Estimates for ideal, clean interfaces

Calculations on a CoSn₂(100)/Cs₂PbCl₆(111) junction with estimated r²SCAN+rVV10 (remark: this method failed a lab check: work of separation) yield a work of separation of 1 J/m².